The following values are all machine-learning estimates of the named functional's results, rather than calculations or measurements. Some random noise has been added.

Within the ML-HSE06 approximation, the complex binding energy (sum of the two neutral formation energies minus that of the neutral pair) for an adsorbed gold atom directly beside zinc at a site normally held by Te in 1L-MoTe2 takes the value about 1.5 eV.
Note on an interstitial platinum atom neighboring an interstitial vanadium atom in ZnO: binding energy (positive if they attract) (between neutral defects) with ML-HSE06 is 2.42 eV.
[ML-HSE06] The association energy for neutral defects (positive if bound) for an interstitial Zn atom next to a missing O atom in C-type Y2O3 is 3.1 eV.
Q: What is the ML-r2SCAN interface segregation energy for an interstitial vanadium atom at the TiNi2Ga (relaxed from COD 1522461)/Ge (110) interface (remark: an idealized interface)? A: -2.8 eV.
The short answer is that the ML-HSE06 binding energy (positive if they attract) (between neutral defects) for Be on Ge's site next to Nb on Ge's site in diamond-cubic Ge (Fd-3m) is 0.7 eV.
Note that the ML-HSE06 trapping energy (energy released when the neutral cluster binds one more neutral interstitial) for interstitial niobium trapped by the In4V cluster in diamond-cubic Ge (Fd-3m) is 1.3 eV.
Next is TiB2 on Si (111) with the Pd_i defect at the interface (remark: an idealized interface), where ML-r2SCAN puts the segregation energy (minimum dopant energy over interface sites minus its energy within the semiconductor) at about -1.5 eV.
Checked the ML-HSE06 binding energy (positive if they attract) (between neutral defects) for a lattice vacancy complexed with yttrium at a substitutional site in diamond cubic Si (#227) and got 4.0 eV.
The relaxed separation energy per unit area that ML-r2SCAN assigns to La (111)/TaC (110) with 4.8 atoms of fluorine per square nanometre between film and substrate (remark: not checked against measurements) is about 3.3 J/m^2.
This section concerns Zn replacing Ge complexed with interstitial Fe in zinc-blende SiGe (an ordered alloy), whose pairing energy for neutral defects (energy released on pairing) in ML-HSE06 is about 1.45 eV.
We report the ML-r2SCAN dopant segregation energy (best interface site relative to the semiconductor interior, negative if the interface is preferred) for the carbon interstitial at the PdGa/Si (110) interface (remark: an idealized interface) as -2.27 eV.
